Task: estimate the ML-r²SCAN+rVV10 result for Pm3̄m MgAg(110) with a Pnnm Ti₂Se(100) overlayer (remark: this method failed a lab check).
Answer: interfacial work of separation 1.99 J m⁻²

Task: estimate the ML-r²SCAN+rVV10 with HSE06 band edges result for P4₂/mnm GeO₂(110)/P3m1 CuScS₂(112̄0).
Answer: Ev(GeO₂) - Ev(CuScS₂) -3.02 eV